These calculated values have been blurred a little, so none is exact

Q: What does approximate DFT-HSE06 give for Ga on In's site next to Zn on In's site in bixbyite In2O3 (Ia-3) (remark: the host may rearrange around Ga_In–Zn_In(+1); the host may rearrange around Zn_In(+1))?
A: The complex binding energy (positive = bound) for Fermi level at the host's own trapped hole's level is -0.02 eV.

Q: What does approximate DFT-HSE06 give for F on the O site next to C on the O site in corundum (Al₂O₃) (remark: C_O–F_O(+7) has rearranged away from the named sites; C_O–F_O(+7) may not be converged; C_O(+6) may not be converged)?
A: The complex binding energy (positive = bound) for p-type limit, EF = Ev is -1.89 eV.

Q: What does approximate DFT-HSE06 give for an O-site vacancy next to C on the Si site in quartz (SiO₂) (P3₂21)?
A: The complex binding energy (positive = bound) for C(Si)⁰ + V(O)⁻¹ → (C(Si)-V(O))⁻¹ is 1.78 eV.

Task: estimate the approximate DFT-HSE06 result for an interstitial H atom next to B on the Ge site in zinc-blende Si₀.₅Ge₀.₅ (F-43m) (an ordered alloy).
Answer: complex binding energy (positive = bound) for B(Ge)⁻¹ + Hᵢ⁺¹ → (B(Ge)-Hᵢ)⁰ 0.95 eV

Q: What does approximate DFT-HSE06 give for Be on B's site next to N on B's site in h-BN (P63/mmc)?
A: The complex binding energy (positive = bound) for Be(B)⁰ + N(B)⁺¹ → (Be(B)-N(B))⁺¹ is 2.45 eV.

Task: estimate the approximate DFT-HSE06 result for F on O's site next to Y on Hf's site in monoclinic HfO2 (P21/c) (remark: the host may rearrange around Y_Hf(+1)).
Answer: complex binding energy (positive = bound) for Fermi level at the host's own trapped hole's level -0.01 eV

Task: estimate the approximate DFT-HSE06 result for Fe on the Ga site next to C on the Ga site in wurtzite GaN.
Answer: complex binding energy (positive = bound) for C(Ga)⁺² + Fe(Ga)⁰ → (C(Ga)-Fe(Ga))⁺² 0.13 eV

Task: estimate the approximate DFT-HSE06 result for an O-site vacancy next to an O-site vacancy in cubic Sc₂O₃ (Ia-3).
Answer: complex binding energy (positive = bound) for EF = Ev + Eg/2 -1.11 eV

Q: What does approximate DFT-HSE06 give for F on O's site next to Mg on Ti's site in rutile TiO2 (P42/mnm) (remark: sensitive to the host's soft mode; the host may rearrange around F_O–Mg_Ti(+1))?
A: The complex binding energy (positive = bound) for F(O)⁺¹ + Mg(Ti)⁰ → (F(O)-Mg(Ti))⁺¹ is 0.76 eV.

Task: estimate the approximate DFT-HSE06 result for Si on the Ge site next to Al on the Ge site in hexagonal GeO₂.
Answer: complex binding energy (positive = bound) for EF = Ev + Eg/2 0.03 eV

Task: estimate the approximate DFT-HSE06 result for P on the Si site next to Al on the Si site in zircon-type ZrSiO₄.
Answer: complex binding energy (positive = bound) for Al(Si)⁻¹ + P(Si)⁻¹ → (Al(Si)-P(Si))⁻² -0.64 eV

Q: What does approximate DFT-HSE06 give for Ge on the Zr site next to C on the O site in m-ZrO₂ (remark: the host may rearrange around C_O(+4))?
A: The complex binding energy (positive = bound) for C(O)⁺⁴ + Ge(Zr)⁰ → (C(O)-Ge(Zr))⁺⁴ is 2.42 eV.

Task: estimate the approximate DFT-HSE06 result for a C-site vacancy next to P on the Si site in 4H-SiC.
Answer: complex binding energy (positive = bound) for P(Si)⁺¹ + V(C)⁰ → (P(Si)-V(C))⁺¹ 1.35 eV